Surrogate-model predictions

Crystal & Functional & Remark & Work of separation [J/m²] \\
\hline
P4/mmm TiAl(110)/Pm$\bar{3}$n Cr$_{3}$Si(100) stack & surrogate r2SCAN+rVV10 & - & 3.77 \\
I4/mcm Ta$_{2}$Ni(110)/F$\bar{4}$3m ZnTe(100) stack & surrogate r2SCAN+rVV10 & this method failed a lab check: work of separation & 2.55 \\
Pmc2$_{1}$ AlGaN$_{2}$(100) [wurtzite (11-20)]/P4/nmm WO$_{3}$(001) stack & surrogate r2SCAN+rVV10 & - & 1.11 \\
Ta(110)–HfSi$_{2}$(101) interface & surrogate r2SCAN+rVV10 & this method has passed no lab check, and failed one on pairs that react & 4.06 \\
Pm-3m HoRh(110) on Pnma TiSi(210) & surrogate r2SCAN+rVV10 & - & 2.81 \\
P6/mmm MgB$_{2}$(0001)/P4/mbm Nb$_{3}$B$_{2}$(100) stack & surrogate r2SCAN+rVV10 & - & 5.29 \\
I4/mmm HfH$_{2}$(101)/Fd$\bar{3}$m YNi$_{2}$(111) stack & surrogate r2SCAN+rVV10 & - & 2.46 \\
Immm Ti3B4(001) on Pnma CoB(110) & surrogate r2SCAN+rVV10 & - & 4.7 \\
Pnma YF$_{3}$(010)/Fm$\bar{3}$m BaSe(100) stack & surrogate r2SCAN+rVV10 & - & 0.33 \\
C2/m Ti$_{8}$Se$_{3}$(20$\bar{1}$)/I4/mmm Ca$_{4}$As$_{2}$O(001) stack & surrogate r2SCAN+rVV10 & this method failed a lab check: work of separation & 1.46 \\
Au(001)–rutile-type TiO$_{2}$(100) interface & surrogate r2SCAN+rVV10 & this method failed a lab check: a work of adhesion's change between two substrates & 0.5 \\
Cmcm ScSi(111) on P21/c Pd7Se2(10-1) & surrogate r2SCAN+rVV10 & - & 3.27 \\
Pm$\bar{3}$m TiRe(110)/I4/mmm TiAl$_{3}$(112) stack & surrogate r2SCAN+rVV10 & - & 4.76 \\
R-3m RbLuO2(10-14) on P21/c BaO2H2(001) & surrogate r2SCAN+rVV10 & - & 0.94 \\
Pm$\bar{3}$m ScPd$_{3}$(110)/R$\bar{3}$m SmSI(0001) stack & surrogate r2SCAN+rVV10 & this method failed a lab check: work of separation & 0.83 \\
R-3m Ba3Nb2O8(0001) on R-3c InF3(0001) & surrogate r2SCAN+rVV10 & - & 0.56 \\